Ca4Bi2Ga5 in P2/m by ML-r²SCAN => enthalpy of formation -0.53 eV per atom
(110)-oriented Ta2AuGa2 surface in P4/mbm, no. 127 by ML-GGA-PBEsol => E_vac − EF 4.54 eV
glassy bismuth gallium lead oxide (Ga/(Bi+Ga+Pb) = 0.11, Pb/(Bi+Ga+Pb) = 0.11) by ML-r2SCAN+rVV10 (remark: a learned potential made the glass) => Young's modulus E 38.8 GPa
Si/In0.125Ga0.875As on Ge(110) by ML-HSE06 + SOC (remark: this method failed a lab check) => conduction band offset ΔEc (positive if lower in Si) 0.28 eV